The ML-estimated static dielectric constant of Ce0.95Ho0.05O2 is roughly 21.1.

The ML-estimated bulk modulus of Dy0.85Nd0.15CoO3 is roughly 184 GPa.

The ML-estimated band gap energy of CGa2N2O2 is roughly 4.16 electron volts.

The ML-estimated Debye temperature Θ_D of Ti4Pt is roughly 260 K.

The ML-estimated high-frequency dielectric constant of Sn0.83V0.155S1.6Se0.4 is roughly 8.8.

The ML-estimated heat of formation of Ni2N2 is roughly 0.21 eV/at..

The ML-estimated thermal conductivity of C2/m PbGa4O8 is roughly 6.2 W m⁻¹ K⁻¹.

The ML-estimated static dielectric constant of NdRuTaO6 is roughly 51.

The ML-estimated heat of formation of Fe2Sr3Cl10 is roughly -2.2 eV/at..

The ML-estimated band gap energy of BaMoO6S is roughly 4.05 electron volts.

The ML-estimated optical refractive index of LuNa3SBr4 is roughly 1.78.

The ML-estimated static dielectric constant of Cd0.9Mn0.1S (F-43m) is roughly 10.5.

The ML-estimated band gap energy of HgIn6Sr3O13 is roughly 2.97 electron volts.

The ML-estimated transverse sound speed of Mg0.744Cd0.186S is roughly 2.87 km/s.

The ML-estimated band gap energy of KBaBi is roughly 0.45 electron volts.

The ML-estimated mean atomic volume of Mg2Li2Sb3NO9 is roughly 11.30 Å³.